Estimates from a network trained on simulations for possibly hypothetical materials (not calculations)

| Compound | Space group | Case | Method | Remark | Result |
|---|---|---|---|---|---|
| a-Ta31Sb7Se62 | - | - | ML-r2SCAN+D3 | a learned potential made the glass | form. energy -0.87 eV/atom |
| trigonal zirconium molybdate | P-3m1 | - | ML-r2SCAN and r2SCAN+rVV10 | - | εs 12.5 |
| a-Ga18B14Se39S29 | - | - | ML-r2SCAN+rVV10 | a learned potential made the glass | energy of formation from the elements -0.43 eV/atom |
| monoclinic NaIN2O8 | P2/m | tellurium substitutional on iodine | an ML model of the study of a defect (r2SCAN, against HSE06's band edges) | further charges may be stable | defect formation energy at mid-gap under the most favorable growth conditions 0.25 eV |